ML-r²SCAN+rVV10 gives monolayer InSe on Ru(0001) a work per unit area to rigidly separate the interface of 1.46 J m⁻².
ML-r²SCAN+rVV10 gives single-layer gallium(II) sulfide supported on magnesium(0001) a work per unit area to rigidly separate the interface of 0.21 J m⁻².
ML-r²SCAN+rVV10 gives single-layer gallium telluride supported on cobalt(0001) a work per unit area to rigidly separate the interface of 0.98 J m⁻².
ML-r²SCAN+rVV10 gives single-layer phosphorene supported on copper(110) a work per unit area to rigidly separate the interface of 1.67 J m⁻².
ML-r²SCAN+rVV10 predicts that single-layer tin diselenide supported on ruthenium(10-11) has a work per unit area to rigidly separate the interface of 6.02 J m⁻².
ML-r²SCAN+rVV10 gives single-layer MoSSe (S side down) supported on hafnium ditelluride a work per unit area to rigidly separate the interface of 0.26 J m⁻².
ML-r²SCAN+rVV10 gives monolayer PtTe2 on Au(110) a work per unit area to rigidly separate the interface of 1.11 J m⁻².
ML-r²SCAN+rVV10 gives single-layer zirconium nitride chloride supported on gallium(010) a work per unit area to rigidly separate the interface of 0.19 J m⁻².
ML-r²SCAN+rVV10 predicts that single-layer gallium telluride supported on vanadium nitride (100) has a work per unit area to rigidly separate the interface of 0.40 J m⁻².
ML-r²SCAN+rVV10 predicts that single-layer α-In2Se3 (octahedral indium down) supported on silver(111) has a work per unit area to rigidly separate the interface of 0.87 J m⁻².
ML-r²SCAN+rVV10 predicts that single-layer lead iodide supported on hafnium(0001) has a work per unit area to rigidly separate the interface of 2.65 J m⁻².
ML-r²SCAN+rVV10 predicts that single-layer zirconium diselenide supported on vanadium diselenide has a work per unit area to rigidly separate the interface of 0.27 J m⁻².
ML-r²SCAN+rVV10 gives single-layer zirconium disulfide supported on rhodium(100) a work per unit area to rigidly separate the interface of 2.31 J m⁻².
ML-r²SCAN+rVV10 gives single-layer hafnium diselenide supported on bismuth(0001) a work per unit area to rigidly separate the interface of 0.29 J m⁻².
ML-r²SCAN+rVV10 predicts that single-layer antimony telluride supported on arsenic(0001) has a work per unit area to rigidly separate the interface of 0.29 J m⁻².
ML-r²SCAN+rVV10 gives monolayer PtS2 on TiS2 a work per unit area to rigidly separate the interface of 0.26 J m⁻².
ML-r²SCAN+rVV10 gives single-layer bismuth oxyiodide supported on Td-WTe2 a work per unit area to rigidly separate the interface of 0.21 J m⁻².
ML-r²SCAN+rVV10 predicts that single-layer WSSe (Se side down) supported on titanium ditelluride has a work per unit area to rigidly separate the interface of 0.28 J m⁻².
ML-r²SCAN+rVV10 predicts that single-layer titanium trisulfide supported on zirconium carbide (100) has a work per unit area to rigidly separate the interface of 0.69 J m⁻².
ML-r²SCAN+rVV10 gives single-layer bismuth selenide supported on iridium ditelluride a work per unit area to rigidly separate the interface of 0.29 J m⁻².
ML-r²SCAN+rVV10 predicts that single-layer palladium diselenide supported on rhodium(111) has a work per unit area to rigidly separate the interface of 2.66 J m⁻².
ML-r²SCAN+rVV10 gives single-layer tin monoxide supported on tantalum(111) a work per unit area to rigidly separate the interface of 2.27 J m⁻².
ML-r²SCAN+rVV10 predicts that single-layer h-BN supported on bismuth(01-12) has a work per unit area to rigidly separate the interface of 0.27 J m⁻².
ML-r²SCAN+rVV10 predicts that single-layer tin monosulfide supported on palladium(111) has a work per unit area to rigidly separate the interface of 2.01 J m⁻².